Task: estimate the ML-DFT-r2SCAN result for TaTi4Al3Co2Cu2 [P3m1, no. 156].
Answer: plasma energy ħω_p 1.46 eV